# Machine-learning estimates for known or invented materials (not simulated directly)

Formula & Space group & Functional & R(650 nm) [%] \\
\hline
ZnY2Ga & Cmcm, No. 63 & ML-r²SCAN & 54.5 \\